## CuAlTeSe (space group P2221), (310) surface
ML-r²SCAN+rVV10 results
surface energy: 0.6 J/m2

## Sr12Ag5In(001) surface (space group Immm, No. 71)
ML-DFT (r2SCAN) results
work function: 2.7 eV

## Sc8ZnGe4Au3 (space group Cm, No. 8)
ML-DFT (r2SCAN) results
phonon-limited resistivity at 300 K: 98 μΩ cm

## YAgW2O8 (space group C2/m, No. 12)
ML-DFT (r2SCAN) results
formation energy: -2.5 eV/atom